Wherever a method is named below, the value is a machine-learned estimate of what it would give, not a calculation or measurement. Some random noise has been added.

What does ML-estimated r2SCAN give for the solute segregation energy (energy with the dopant at its preferred interface site less that with it in the semiconductor) of an interface between Zr3Cu4Si2 and Si(110) containing a single Mg atom replacing Si (remark: an idealized interface)? -2.5 eV.
We report the ML-estimated HSE06 pairing energy (neutral defects, positive if bound) for a Cl_{Se}-Cu_{i} pair in 2H-tungsten(IV) selenide (P6_3/mmc) as 0.22 eV.
Question: For the C-Mo pair ($\mathrm{C_{i}}$–$\mathrm{Mo_{Hf}}$) in monoclinic HfO$_2$ (P2$_1$/c), what is the binding energy E$_b$ for neutral pair from neutral constituents (positive if bound) in ML-estimated HSE06? Answer: 2.04 eV.
In this work, the work of separation (relaxed separated slabs minus the joined interface, per unit area, with the impurity on its preferred side) for Y(0001) deposited over 7.2 atoms of S per square nanometre on TaN(10-11) (ε-TaN type) (remark: not checked against measurements) at the ML-estimated r2SCAN level is 2.36 J m-2.
If you need the total vacancy-dopant binding energy for the vacancy-centred InSe3V cluster in α-germanium (remark: all defects neutral), ML-estimated HSE06 gives about 7.1 eV.
Using ML-estimated HSE06, we find that the binding energy (positive means attraction) for neutral pair from neutral constituents for a complex of a rhenium atom occupying an aluminum lattice site and a tantalum atom occupying a lanthanum lattice site (Re(Al)–Ta(La)) in rhombohedral lanthanum aluminate (R-3c, No. 167) is 1.2 eV.
Applied to the Al0.6Si0.4O1.7/Si(001) heterointerface hosting Ag at an interstitial site (remark: an idealized interface; a learned potential made the glass), ML-estimated r2SCAN gives the segregation energy (final minus initial energy as the dopant leaves the semiconductor interior for the best interface site) as about -1.5 eV.
Result for fluorite-structured CdF2(111) covered first with 3.2e14 H atoms per square centimetre and then with Pd(001) (remark: this method failed a lab check: a work of adhesion's change between two substrates), ML-estimated r2SCAN+rVV10 level, work of separation after relaxation: 0.9 J m-2.
For reference, the ML-estimated HSE06 binding energy (positive if they attract) (between neutral defects) for the Ru–Ca complex (Ruᵢ–Ca_Si) in silicon is about 2.7 eV.
Density functional theory with ML-estimated r2SCAN+rVV10 puts the work of separation after relaxation for Au(001) deposited over O impurities at 1.2e15 cm⁻² on FeSi-structured CoSi(110) (remark: this method has passed no lab check, and failed one on pairs that react) at about 1.0 J m-2.
Applied to the defect in α-Ge made by adding an interstitial Co atom to the vacancy-centred Se3V cluster, ML-estimated HSE06 gives the capture energy (drop in energy on adding one neutral interstitial to the neutral cluster) as about 1.7 eV.
We report the ML-estimated r2SCAN+rVV10 relaxed film-substrate work of separation for the Nb(110)/rock salt-structured HfN(110) interface after the addition of 11.0 Zr atoms per square nanometre (remark: this method has passed no lab check, and failed one on pairs that react) as 3.3 J m-2.
For Ru on Cd's site next to interstitial Co in zinc-blende CdTe (F-43m), the binding energy (positive if they attract) (between neutral defects) at the ML-estimated HSE06 level of theory is about 1.37 eV.
For the complex formed when an extra Ru atom between lattice sites joins a vacancy with four S on neighbouring lattice sites in diamond cubic Si (Fd-3m), ML-estimated HSE06 gives the interstitial trapping energy (energy before capture minus energy after, neutral charge states throughout) as 0.7 eV.
[ML-estimated r2SCAN+rVV10] The relaxed work of adhesion for a film of Pb(111) on Pb-terminated tetragonal perovskite-structured PbTiO3(100) with O at 4.9 atoms per nm² at the interface (remark: this method failed a lab check: a work of adhesion's change between two substrates) is 0.5 J m-2.
The dopant segregation energy (positive if the dopant prefers the semiconductor interior to every interface site) that ML-estimated r2SCAN assigns to a single Bi atom replacing Si at the interface of Tb2O3 on Si(001) (remark: an idealized interface; a learned potential made the glass) is -0.9 eV.
